ML-r²SCAN+rVV10 predicts that the (001) surface of CGe2N4 (space group Pnma) has a surface energy of 0.91 J/m2. ML-r²SCAN+U+rVV10 predicts that Ho3InO14Pb4(11-20) surface (space group R-3m) has a surface energy of 1.45 J/m2.